Estimated by a model fitted to DFT

Within ML-predicted r²SCAN+rVV10, the fluorite-type HgF2(111)/PuBr3-type DyCl3(021) interface is found to have a work of separation of 0.49 J/m2.